# Estimates from a network trained on simulations

trigonal NdGaSO6 [P312] | ML-DFT (r2SCAN) | ε_∞: 3.57
monoclinic LiFeAs2S7 [C2] | ML-hybrid DFT (HSE06) | ε_∞: 5.91
triclinic IrNb(PO4)3 [P1] | ML-r²SCAN and HSE06 | ε_∞: 3.57
BaTi7MnSnO18 [Pmc21] | ML-PBEsol+U | ε_∞: 5.65
hexagonal In5Ga5N6O6 [P6_322] | ML-hybrid DFT (HSE06) | ε_∞: 5.10
triclinic C7H15B10CoS2 [P-1] | ML-DFT (r2SCAN) | ε_∞ (r2SCAN): 3.57
triclinic PdPo7O16 [P1] | ML-hybrid DFT (HSE06) | ε_∞: 6.23
monoclinic LaCdS2Cl [C2/m] | ML-hybrid DFT (HSE06) | ε_∞: 5.28
triclinic Mg4HgP12S30O5 [P1] | ML-DFT (r2SCAN) | ε_∞ (r2SCAN): 4.34
tetragonal CaMgB2O5 [P-42c] | ML-DFT (r2SCAN) | ε_∞: 2.82
trigonal PaFeSeCl5 [P3m1] | ML-r²SCAN+U+rVV10 and HSE06 | ε_∞: 3.72
monoclinic HVP2O7 [C2] | ML-hybrid DFT (HSE06) | ε_∞: 3.04